| compound | space group | method | imaginary dielectric function ε<sub>2</sub>(633 nm) |
|---|---|---|---|
| Al3 Au2 In4 Zn1 | P-4m2, #115 | ML-r²SCAN | 29.6 |